Sr2GeSi3O10 (space group P21) by ML-DFT-r2SCAN => r2SCAN-calculated ε_inf 2.69
Zn3TiCa4N6 (space group No. 14) by ML-DFT-HSE06 => optical dielectric constant 5.80